Estimated by a model fitted to DFT

Task: estimate the ML-estimated r2SCAN+rVV10 result for rock-salt MgO(100) covered by hexagonal BaAg$_{5}$(10$\bar{1}$0) (remark: this method failed a lab check: work of separation).
Answer: work of separation W$_{sep}$ 0.62 J m-2

Q: What does ML-estimated r2SCAN+rVV10 give for perovskite LaLuO$_{3}$(001) covered by tetragonal CdAs$_{2}$(100)?
A: The work of separation W$_{sep}$ is 0.68 J m-2.

Q: What does ML-estimated r2SCAN+rVV10 give for orthorhombic Ag$_{2}$BaSnS$_{4}$(100) covered by cubic Ge(111)?
A: The work of separation W$_{sep}$ is 1.18 J m-2.

Q: What does ML-estimated r2SCAN+rVV10 give for cubic LiCl(100) covered by tetragonal Ta$_{2}$Ni(110) (remark: this method failed a lab check: work of separation)?
A: The work of separation W$_{sep}$ is 0.88 J m-2.

Task: estimate the ML-estimated r2SCAN+rVV10 result for tetragonal AgLaOS(001) covered by cubic HfPdSn(100).
Answer: work of separation W$_{sep}$ 2.14 J m-2

Q: What does ML-estimated r2SCAN+rVV10 give for hexagonal Ru(10$\bar{1}$1) covered by cubic MgAg(111)?
A: The work of separation W$_{sep}$ is 3.05 J m-2.

Task: estimate the ML-estimated r2SCAN+rVV10 result for Fm-3m Au(110) on Fd-3m LaRu2(110).
Answer: work of separation W$_{sep}$ 3.09 J m-2

Q: What does ML-estimated r2SCAN+rVV10 give for monoclinic ZrSe$_{3}$(001) covered by trigonal Te(10$\bar{1}$0)?
A: The work of separation W$_{sep}$ is 0.25 J m-2.

Task: estimate the ML-estimated r2SCAN+rVV10 result for hexagonal Cd(0001) covered by bcc Li(100).
Answer: work of separation W$_{sep}$ 1.24 J m-2

Task: estimate the ML-estimated r2SCAN+rVV10 result for tetragonal WSi$_{2}$(101) covered by CsCl-type YbIn(110).
Answer: work of separation W$_{sep}$ 2.39 J m-2

Q: What does ML-estimated r2SCAN+rVV10 give for tetragonal Bi$_{2}$OS$_{2}$(001) covered by monoclinic ScTaO$_{4}$(010)?
A: The work of separation W$_{sep}$ is 0.47 J m-2.

Q: What does ML-estimated r2SCAN+rVV10 give for tetragonal Cu$_{2}$CdSnS$_{4}$(001) covered by tetragonal MnGa(001) (remark: this method failed a lab check: work of separation)?
A: The work of separation W$_{sep}$ is 2.26 J m-2.